# Properties predicted by machine learning for possibly hypothetical materials (not simulated directly)

We ran ML-r2SCAN+rVV10 on NiTeY2 (space group Cmcm) and found that its shear modulus is 34 GPa.
We ran ML-DFT-r2SCAN on (GeO2)0.796(Ta2O5)0.105(MgO)0.099 glass (remark: a learned potential made the glass) and found that its formation energy is -2.3 eV/atom.
When the interface of In0.1875Al0.8125As0.6875P0.3125 with InxAl1−xP (x = 0.1875), (110) orientation, at the in-plane lattice constant of InP is calculated with ML-HSE06 with spin–orbit coupling (remark: this method failed a lab check), the hole barrier from the first layer into the second is 0.2 eV.
When O12Ru2Y5 (110) (space group C2/m) is calculated with ML-r2SCAN+rVV10, the surface energy is 1.6 J/m².
When the point defect F_S in Pt2RbS3 (space group R-3m) (in the growth limit that most favours this defect) is calculated with ML-r2SCAN with HSE06 band edges (remark: further charges may be stable), the formation energy with Fermi level in mid gap is 2.3 eV.
When bilayer TiOCl is calculated with ML-r2SCAN+rVV10 (remark: this method failed a lab check), the work of separation is 0.22 J/m².
We ran ML-r2SCAN+rVV10 with HSE06 band edges on Sb on S's site in RbSbS2 (space group R-3m) (in the growth that favours it most) (remark: further charges may be stable) and found that its formation energy with Fermi level in mid gap is 1.5 eV.
We ran ML-DFT-HSE06 on Mn on Nb's site in Li2TaNbO6 (space group R3) (remark: further charges may be stable) and found that its transition level above valence band (+1/0) is 0.9 eV.
We ran ML-r2SCAN with hybrid band edges on a-Sr0.5Ta0.5O1.5N0.17 on InP (remark: a learned potential made the glass; this method failed a lab check) and found that its electron barrier is 2.4 eV.
When Ca3Lu4O9 (space group R3) is calculated with ML-DFT-r2SCAN, the mean lattice thermal conductivity with one isotope of each element at 300 K by the Boltzmann equation in r2SCAN is 4 W/(m K).
We ran ML-DFT-r2SCAN on a Zn3Au gate on a-HfO2, with 2 interfacial O atoms per nm² (remark: a learned potential made the glass) and found that its unrelaxed work of separation is 2.2 J/m².
When Ni3Al on AlGaN2(0001) is calculated with ML-r2SCAN with HSE06 band edges (remark: this method failed a lab check), the electron barrier is 2.2 eV.